{"formula": "amorphous Ta84Mg8Sc8 oxide", "xc": "ML-r2SCAN meta-GGA", "remark": "a learned potential made the glass", "zero-frequency dielectric constant": 18.4}